Estimates, from a fitted model

For each compound: ML-estimated lattice constant c [Å]; ML-estimated hardness [GPa]; ML-estimated Debye characteristic temperature [kelvin]; ML-estimated thermal conductivity [W/(m K)]; ML-estimated melting temperature T_m [K]
tetragonal FeH4N2 (I41/acd): 9.4 2.4 426 3.3 656
Ca2B2AsH3F18 (P63/mmc): 10.4 1.5 264 1.3 453
rhombohedral RbTbO2 (rubidium terbium oxide) (R-3m): 20.6 4.2 349 3.2 2109
CeRhGa (P-62m): 4.41 5.2 208 4.7 1384
hexagonal KTbTe2 (potassium terbium telluride) (P63/mmc): 22.3 1.3 185 1.8 1562
Pt5SePb (P4/mmm): 8.5 2.0 185 7.7 1381
tetragonal NdP2Au2 (I4/mmm): 10.7 3.3 237 14 1506
tetragonal CsK2PtF7 (cesium potassium platinum fluoride) (P4/mbm): 5.8 1.5 215 0.9 871